| compound | symmetry | theory | estimated band gap [eV] |
|---|---|---|---|
| BaBi2SiO6 | R3 | ML-DFT-HSE06 | 3.71 |
| Mn$_2$WO$_5$ | C2/c, monoclinic | ML-DFT-HSE06 | 2.56 |